Compound & Space group & Case & Method & Remark & Midgap formation energy [eV] \\
\hline
manganese metastannate (MnSnO3) & R-3 & V_Sn, in the growth that favours it most & ML-r2SCAN with HSE06 band edges & further charges may be stable & 4.5 \\